{"formula": "Te₂Se", "sg": "P6₃mc, hexagonal", "case": "Cl-for-Se substitution", "xc": "ML-HSE06", "remark": "further charges may be stable", "(+/0) charge transition level above the VBM [eV]": 0.80}
{"formula": "orthorhombic perovskite SrHfO₃", "sg": "Pnma, orthorhombic", "case": "W-for-Hf substitution", "xc": "ML-r2SCAN with HSE06 band edges", "remark": "further charges may be stable", "(+/0) charge transition level above the VBM [eV]": 3.98}
{"formula": "yttrium molybdenum oxide Y₂Mo₃O₁₂", "sg": "Pba2, orthorhombic", "case": "interstitial H atom", "xc": "ML-HSE06", "remark": "further charges may be stable", "(+/0) charge transition level above the VBM [eV]": 4.06}
{"formula": "calcium yttrium protactinium nitride Ca₂YPaN₄", "sg": "P2/m, monoclinic", "case": "Pa interstitial", "xc": "ML-HSE06", "remark": "further charges may be stable", "(+/0) charge transition level above the VBM [eV]": 1.93}
{"formula": "RhSbSe", "sg": "P213", "case": "interstitial H", "xc": "ML-HSE06", "remark": "further charges may be stable", "(+/0) charge transition level above the VBM [eV]": 1.12}
{"formula": "calcium sulfide CaS", "sg": "P6₃mc, hexagonal", "case": "antisite Ca on the S sublattice", "xc": "ML-r2SCAN with HSE06 band edges", "remark": "further charges may be stable", "(+/0) charge transition level above the VBM [eV]": 3.29}
{"formula": "Rb2Li14Mn3O14", "sg": "Immm", "case": "Cl on O's site", "xc": "ML-DD-RSH-CAM", "remark": "further charges may be stable", "(+/0) charge transition level above the VBM [eV]": 3.00}
{"formula": "Cu₂CdSiTeSe₃", "sg": "Cm, monoclinic", "case": "Ni-for-Cu substitution", "xc": "ML-r2SCAN with HSE06 band edges", "remark": "further charges may be stable", "(+/0) charge transition level above the VBM [eV]": 0.50}
{"formula": "bismuth magnesium vanadium oxide BiMgVO₅", "sg": "P2₁/c, monoclinic", "case": "Cr-for-Mg substitution", "xc": "ML-r2SCAN with HSE06 band edges", "remark": "further charges may be stable", "(+/0) charge transition level above the VBM [eV]": 3.60}
{"formula": "Ca₂TiSnGe₂O₁₀", "sg": "P1̄, triclinic", "case": "Li-for-Ca substitution", "xc": "ML-HSE06", "remark": "further charges may be stable", "(+/0) charge transition level above the VBM [eV]": 0.75}
{"formula": "rubidium thallium gallium fluoride Rb₂TlGa₃F₁₂", "sg": "R3̄m, rhombohedral", "case": "Tl vacancy defect", "xc": "ML-DD-RSH-CAM", "remark": "further charges may be stable", "(+/0) charge transition level above the VBM [eV]": 2.13}
{"formula": "AlSiSe₃", "sg": "P3̄1m, trigonal", "case": "I-for-Se substitution", "xc": "ML-r2SCAN+rVV10 with HSE06 band edges", "remark": "further charges may be stable", "(+/0) charge transition level above the VBM [eV]": 2.10}
{"formula": "copper tungsten sulfide Cu₂WS₄", "sg": "I4̄2m, tetragonal", "case": "F-for-S substitution", "xc": "ML-r2SCAN+rVV10 with HSE06 band edges", "remark": "further charges may be stable", "(+/0) charge transition level above the VBM [eV]": 1.24}
{"formula": "Ra₂Si₃O₈", "sg": "P2₁/c, monoclinic", "case": "B-for-Si substitution", "xc": "ML-HSE06", "remark": "further charges may be stable", "(+/0) charge transition level above the VBM [eV]": 0.59}
{"formula": "IrSbTe", "sg": "P2₁3, cubic", "case": "N-for-Te substitution", "xc": "ML-DD-RSH-CAM", "remark": "further charges may be stable", "(+/0) charge transition level above the VBM [eV]": 0.30}
{"formula": "gold copper aluminum oxide AuCuAl₂O₄", "sg": "P6̄m2, hexagonal", "case": "As-for-O substitution", "xc": "ML-HSE06", "remark": "further charges may be stable", "(+/0) charge transition level above the VBM [eV]": 0.40}
{"formula": "Ca4LaO(BO3)3", "sg": "Cm", "case": "F on O's site", "xc": "ML-DD-RSH-CAM", "remark": "further charges may be stable", "(+/0) charge transition level above the VBM [eV]": 6.90}
{"formula": "rubidium sodium selenide RbNaSe", "sg": "P4/nmm, tetragonal", "case": "Ba-for-Rb substitution", "xc": "ML-r2SCAN+rVV10 with HSE06 band edges", "remark": "further charges may be stable", "(+/0) charge transition level above the VBM [eV]": 2.96}
{"formula": "Se", "sg": "P3₁21, trigonal", "case": "substitutional Br impurity", "xc": "ML-r2SCAN+rVV10 with HSE06 band edges", "remark": "further charges may be stable", "(+/0) charge transition level above the VBM [eV]": 0.58}
{"formula": "aluminum nitride AlN", "sg": "F4̄3m, cubic", "case": "Si-for-N substitution", "xc": "ML-HSE06", "remark": "further charges may be stable", "(+/0) charge transition level above the VBM [eV]": 2.31}
{"formula": "BAlSb2", "sg": "I-42d", "case": "Sb vacancy", "xc": "ML-HSE06", "remark": "further charges may be stable", "(+/0) charge transition level above the VBM [eV]": 0.36}
{"formula": "HgCdTe2", "sg": "I-42d", "case": "Fe on Cd's site", "xc": "ML-r2SCAN with HSE06 band edges", "remark": "further charges may be stable", "(+/0) charge transition level above the VBM [eV]": 0.29}
{"formula": "magnesium zirconium oxide MgZrO₃", "sg": "R3̄c, rhombohedral", "case": "Zr interstitial", "xc": "ML-HSE06", "remark": "further charges may be stable", "(+/0) charge transition level above the VBM [eV]": 5.17}
{"formula": "calcium zinc tin sulfide CaZnSnS₄", "sg": "Fdd2, orthorhombic", "case": "Sb-for-Sn substitution", "xc": "ML-HSE06", "remark": "further charges may be stable", "(+/0) charge transition level above the VBM [eV]": 1.92}
{"formula": "calcium bismuth oxide CaBi₂O₄", "sg": "P1, triclinic", "case": "antisite Bi on the Ca sublattice", "xc": "ML-HSE06", "remark": "further charges may be stable", "(+/0) charge transition level above the VBM [eV]": 2.85}
{"formula": "mercury beryllium sulfide HgBeS₂", "sg": "Pna2₁, orthorhombic", "case": "Ga-for-Be substitution", "xc": "ML-r2SCAN with HSE06 band edges", "remark": "further charges may be stable", "(+/0) charge transition level above the VBM [eV]": 2.55}
{"formula": "ZnAl3SiN5", "sg": "Cm", "case": "N vacancy", "xc": "ML-HSE06", "remark": "further charges may be stable", "(+/0) charge transition level above the VBM [eV]": 3.82}
{"formula": "calcium zirconium oxide Ca₂ZrO₄", "sg": "Pbam, orthorhombic", "case": "Co-for-Zr substitution", "xc": "ML-r2SCAN with HSE06 band edges", "remark": "further charges may be stable", "(+/0) charge transition level above the VBM [eV]": 1.18}
{"formula": "barium tungsten oxide Ba₃WO₆", "sg": "R3̄, rhombohedral", "case": "C-for-O substitution", "xc": "ML-r2SCAN with HSE06 band edges", "remark": "further charges may be stable", "(+/0) charge transition level above the VBM [eV]": 3.09}
{"formula": "yttrium scandium oxide Y₃ScO₆", "sg": "Cmc2₁, orthorhombic", "case": "Y vacancy defect", "xc": "ML-HSE06", "remark": "further charges may be stable", "(+/0) charge transition level above the VBM [eV]": 1.03}
{"formula": "cadmium vanadium oxide Cd₂V₂O₇", "sg": "P2₁/m, monoclinic", "case": "interstitial H atom", "xc": "ML-DD-RSH-CAM", "remark": "further charges may be stable", "(+/0) charge transition level above the VBM [eV]": 2.46}